{"formula": "Pd6SnY5", "sg": "Immm, No. 71", "xc": "ML-r2SCAN", "free-carrier plasma frequency [eV]": 3.88}
{"formula": "a-Ta0.81Hf0.19O2.405", "xc": "ML-r2SCAN+rVV10", "remark": "a learned potential made the glass", "density [g/cm3]": 7.85}
{"formula": "Cu2AgPSe4", "sg": "I-42m, No. 121", "case": "Cr_Cu", "xc": "ML-HSE06", "remark": "further charges may be stable", "(+/0) thermodynamic transition level above the valence band edge [eV]": 0.65}
{"formula": "RhCd3", "sg": "Cmmm", "xc": "ML-r2SCAN+rVV10", "bulk modulus B0 [GPa]": 103}
{"formula": "BaGe3S4", "sg": "Pm, No. 6", "xc": "ML-r2SCAN+rVV10", "electron effective mass m* [mₑ]": 0.44}
{"formula": "Mo8HgBa7O32", "sg": "P-1, No. 2", "case": "300 K", "xc": "ML-r2SCAN", "lattice thermal conductivity without isotope scattering [W/(m K)]": 0.83}
{"formula": "a-Sn0.64Si0.14In0.13W0.09O2.025", "xc": "ML-r2SCAN+rVV10", "remark": "a learned potential made the glass", "Young's modulus (Y) [GPa]": 105}
{"formula": "amorphous Ge30Se52Te18", "xc": "ML-r2SCAN+rVV10", "remark": "a learned potential made the glass", "formation energy E_f [eV/atom]": -0.13}